Values estimated by a neural network for real and hypothetical materials:

* Pd₃HfO₈ (space group C2/m), temperature: 300: ML-r²SCAN isotopically pure average lattice thermal conductivity at room temperature (r2SCAN, BTE) 29 W/mK